Approximate values from a learned model for known or invented materials (not first-principles results):

[ML-r²SCAN] Nd₈YCr₇O₂₄ [P1̄]: vib. free energy (1000 K) = -221 meV per atom
[ML-r²SCAN] Ge₃TeO₈ [P4₃2₁2]: 11 component of the elastic stiffness tensor in Voigt notation = 95 GPa
[ML-r²SCAN] Sc₂Ni₂Li [C2/c]: DOS at the Fermi level = 0.652 per eV per atom
[ML-r²SCAN] SrNiGe [P4/nmm]: minimum Drude plasma frequency over polarization directions = 2.57 eV
[ML-r2SCAN+rVV10] SrSn₂LaTe₄ [P2/m]: imaginary dielectric function ε2 (interband only) at 1 eV = 2.72
[ML-r2SCAN+rVV10] RbLuSe₂(101̄4) [R3̄m]: estimated surface gap = 2.30 eV
[ML-r²SCAN] Ba₃PbPtO₆ [R3̄c]: effective mass of conduction electrons within the a–b plane = 3.6 m_0
[ML-r²SCAN] KBa₆NaTa₂O₁₂ [P1]: energy separation ΔE to the next valence band = 0.004 eV